Machine-learning estimates, not calculations

[surrogate r²SCAN+rVV10] Yb(111) with a PtCoO2(11-20) overlayer: work of separation = 3.21 J/m2